Rough figures, taken from calculations and perturbed at random.

For the (0/+) level's depth below the conduction band minimum of F on C's site next to P on C's site in 4H-SiC (P63mc), approximate hybrid DFT (HSE06) yields about 1.12 eV.
The approximate DFT (r2SCAN) result for the 3D migration barrier of diffusion of Ti-site vanadium via Ti vacancies in hcp Ti (P6_3/mmc) (remark: The search reached its limit of time before it had tried every likely hop, so a lower path is likelier than usual) is about 0.23 eV.
Note that the approximate HSE06 + spin-orbit coupling valence-band edge of the first layer above that of the second layer for AlSb/AlxGa1−xSb (x = 0.6875) grown on GaSb(001) is about -0.34 eV.
The approximate hybrid DFT (HSE06) value of the interfacial segregation energy (Ge bulk reference) for Cu_i at the Si0.5Ge0.5/Ge(001) heterointerface (areal density 1.55 × 10¹⁴ cm⁻²) (remark: another sort of site lies lower; the alloy is an ordered stand-in) is -0.2 eV.
Modelling migration of the Zr interstitial in β-Ga2O3 (C2/m, +4 charge state) (remark: In r2SCAN a form with the displaced host atom further from the guest, or the host further rearranged, lies up to 0.2 eV below the lowest compact form) with approximate DFT (r2SCAN), one finds that the upper bound on the migration barrier in the (1 0 0) plane is about 2.03 eV.
As for Cl on O's site next to Na on Zn's site in wurtzite ZnO (P63mc) (remark: a level of Na_Zn may be missing), the Eb (Fermi energy at the valence band edge, > 0 is attractive) with approximate hybrid DFT (HSE06) comes out at 1.0 eV.
The Eb (Fermi level at the host's own trapped hole's level, > 0 is attractive) for the (V_Hf + V_O) complex in ordered Hf0.5Zr0.5O2 (Pc, ordered alloy) (remark: the host may rearrange around v_Hf–v_O(+2); a lower state of v_Hf–v_O(+2) may be missing; v_Hf(0) can rearrange into a lower defect; the host may rearrange around v_Hf(0); v_Hf can rearrange into a lower defect), according to approximate hybrid DFT (HSE06), is about 1.1 eV.
System: the (B_Si + Na_i) complex in alpha-quartz SiO2; functional: approximate DFT (r2SCAN); Eb (B_Si[0] + Na_i[+] ⇌ (B_Si-Na_i)[+], > 0 is attractive): 0.80 eV.
As for the point defect Zn_Sn in tetragonal rutile SnO2, the (2-/-) level relative to the valence band maximum with approximate hybrid DFT (HSE06) comes out at 1.30 eV.
Approximate hybrid DFT (HSE06) puts the (2-/0) level's depth below the conduction band minimum for Be on In's site next to Mg on In's site in zinc-blende InP (F-43m) at about 0.58 eV.
